Surrogate-model predictions

{"formula": "body-centered cubic Nb(110) with a 3C-Ag(100) overlayer", "xc": "estimated r2SCAN+rVV10", "interface separation energy [J m⁻²]": 2.8}
{"formula": "cubic Pd3Sn(111) with a L12-ordered CuAu3(111) overlayer", "xc": "estimated r2SCAN+rVV10", "interface separation energy [J m⁻²]": 2.7}
{"formula": "cubic PbS(111) with a tetragonal FeNi(101) overlayer", "xc": "estimated r2SCAN+rVV10", "remark": "this method failed a lab check: work of separation", "interface separation energy [J m⁻²]": 0.7}
{"formula": "orthorhombic KO(111) with a palmierite-type Sr3V2O8(0001) overlayer", "xc": "estimated r2SCAN+rVV10", "interface separation energy [J m⁻²]": 0.6}
{"formula": "trigonal CaZn2As2(0001) with a HfO2(011) [Pbca] overlayer", "xc": "estimated r2SCAN+rVV10", "interface separation energy [J m⁻²]": 0.9}
{"formula": "monoclinic Sc2Si2O7(010) with a rhombohedral HgIn(10-14) overlayer", "xc": "estimated r2SCAN+rVV10", "remark": "this method failed a lab check: work of separation", "interface separation energy [J m⁻²]": 0.7}
{"formula": "cubic CdSe(100) with a tetragonal TaRu(101) overlayer", "xc": "estimated r2SCAN+rVV10", "remark": "this method failed a lab check: work of separation", "interface separation energy [J m⁻²]": 2.2}
{"formula": "orthorhombic MgTi2O5(001) with a tetragonal Nb5Si3(101) overlayer", "xc": "estimated r2SCAN+rVV10", "remark": "this method failed a lab check: work of separation", "interface separation energy [J m⁻²]": 2.3}
{"formula": "P4/mbm Mo3B2(201) on P3121 Te(10-10)", "xc": "estimated r2SCAN+rVV10", "remark": "this method failed a lab check: work of separation", "interface separation energy [J m⁻²]": 2.3}
{"formula": "Pm-3m CuAu3(110) on I4/mmm Sr2TiO4(110)", "xc": "estimated r2SCAN+rVV10", "remark": "this method failed a lab check: work of separation", "interface separation energy [J m⁻²]": 0.9}
{"formula": "orthorhombic PdGe(011) with a face-centered cubic Rh(111) overlayer", "xc": "estimated r2SCAN+rVV10", "interface separation energy [J m⁻²]": 3.2}
{"formula": "orthorhombic Sb2S3(100) with an orthorhombic perovskite SrNbO3(010) overlayer", "xc": "estimated r2SCAN+rVV10", "remark": "this method failed a lab check: work of separation", "interface separation energy [J m⁻²]": 1.1}